# ML estimates for real and hypothetical materials (not calculations)

Calculations on Ge2Cu3Ga8 in I-43d with ML-r²SCAN yield an elastic stiffness C44 of 29 GPa.